Q: What does ML-HSE06 + spin-orbit coupling give for CdTe/Al<sub>0.125</sub>In<sub>0.875</sub>Sb grown on InSb(001) (remark: this method failed a lab check)?
A: The ΔE<sub>c</sub> (In<sub>0.875</sub>Al<sub>0.125</sub>Sb relative to CdTe) is -0.4 eV.